Calculated results with some random noise added

approximate HSE gives H in an interstitial position neighboring a S-on-O substitution in monoclinic HfO2 (space group P2_1/c, No. 14) (remark: a level of S_O–H_i may be missing) a pair binding energy (energy released on pairing) for (S_O-H_i)[3+] from S_O[2+] + H_i[+] of 0.38 eV. approximate HSE predicts that Ga on Al's site next to Zr on Al's site in wurtzite AlN (space group P63mc) has a pair binding energy (energy released on pairing) for (Ga_Al-Zr_Al)[0] from Ga_Al[0] + Zr_Al[0] of 0.22 eV.